* hexagonal Ti2AlC(0001)/cubic TaIr3(100), fit 3: ML-r2SCAN+rVV10 (remark: this method failed a lab check) work of separation (WoS) 6.2 J/m²
* orthorhombic InI(010)/tetragonal LaOF(101): ML-r2SCAN+rVV10 (remark: this method failed a lab check) work of separation (WoS) 0.4 J/m²
* hexagonal Sm(0001)/cubic BaO(100): ML-r2SCAN+rVV10 (remark: this method failed a lab check) work of separation (WoS) 1.2 J/m²
* Fm-3m Mg2Sn(111) on F-43m ZnSe(111)A: ML-r2SCAN+rVV10 (remark: this method failed a lab check) work of separation (WoS) 0.8 J/m²
* trigonal Ni2In3(10-10)/tetragonal SrTiN2(001): ML-r2SCAN+rVV10 (remark: this method failed a lab check) work of separation (WoS) 1.3 J/m²
* α-Cr2O3(01-12)/tetragonal SrWO4(001): ML-r2SCAN+rVV10 (remark: this method failed a lab check) work of separation (WoS) 1.7 J/m²
* trigonal GeO2(10-11)/α2-Ti3Al(10-10): ML-r2SCAN+rVV10 (remark: this method failed a lab check) work of separation (WoS) 3.9 J/m²
* L12 VIr3(100)/tetragonal AgYTe2(001): ML-r2SCAN+rVV10 (remark: this method failed a lab check) work of separation (WoS) 2.3 J/m²
* rhombohedral InSe(0001)/cubic NdB6(111): ML-r2SCAN+rVV10 (remark: this method failed a lab check) work of separation (WoS) 0.4 J/m²
* Fm-3m RbF(100) on I41md NbAs(103): ML-r2SCAN+rVV10 (remark: this method failed a lab check) work of separation (WoS) 0.4 J/m²
* orthorhombic Sr2Si(001)/cubic AlP(110): ML-r2SCAN+rVV10 (remark: this method failed a lab check) work of separation (WoS) 1.2 J/m²
* cubic GeTe(100)/monoclinic BiScO3(010): ML-r2SCAN+rVV10 (remark: this method failed a lab check) work of separation (WoS) 0.8 J/m²
* cubic CuBr(100)/tetragonal CuGaS2(110): ML-r2SCAN+rVV10 (remark: this method failed a lab check) work of separation (WoS) 0.6 J/m²
* rock-salt KI(110)/WC-type ZrTe(10-10): ML-r2SCAN+rVV10 (remark: this method failed a lab check) work of separation (WoS) 0.3 J/m²
* fcc Pt(111)/tetragonal InGaP2(112) [zincblende (110)]: ML-r2SCAN+rVV10 (remark: this method failed a lab check) work of separation (WoS) 2.8 J/m²
* P-3m1 La2O3(0001) on F-43m CdS(100): ML-r2SCAN+rVV10 (remark: this method failed a lab check) work of separation (WoS) 0.8 J/m²